Learned estimates of DFT results for real and hypothetical materials:

We ran ML-r2SCAN+rVV10 on amorphous Al57Mg34B9 oxynitride with 8% N (remark: a learned potential made the glass) and found that its energy of formation ΔEf is -2.91 eV/atom.

We ran ML-r2SCAN+U on ZrMo3O8 [C2/m] and found that its effective mass (holes) is 2.27 mₑ.

We ran ML-DFT (r2SCAN) on Al3Co6SiNi4Pt18 [Fm-3m] and found that its Drude plasma frequency is 3.43 eV.

We ran ML-DFT (r2SCAN) on Fe8Ir(PF6)7F6 [P-1] and found that its ΔEf is -2.60 eV/atom.

When the rhombohedral RbLuS2(0001)/orthorhombic Sr3P4(010) heterojunction is calculated with ML-r2SCAN+rVV10 with HSE06 band edges, the valence band lineup (RbLuS2 measured from Sr3P4) is -0.48 eV.

We ran an ML model of the study of a defect (r2SCAN+rVV10, against HSE06's band edges) on interstitial Cl in HgGaSbTe [R3m] (remark: further charges may be stable) and found that its mid-gap defect formation energy in the most favourable chemical-potential limit is 1.74 eV.

When CuSiTe4 [P2/c] is calculated with ML-r2SCAN+rVV10, the estimated bandgap is 0.00 eV.

When amorphous Si52Ir25Mg23 oxide is calculated with ML-r2SCAN with HSE06's shift (remark: a learned potential made the glass; this method failed a lab check), the estimated E_Tauc is 4.53 eV.